Estimated by a model fitted to DFT

Formula  Functional  Remark  Interfacial work of separation [J/m^2]
dihafnium silicide (101)/NaTlO2(10-14) interface  ML-r²SCAN+rVV10  this method failed a lab check: work of separation  3.38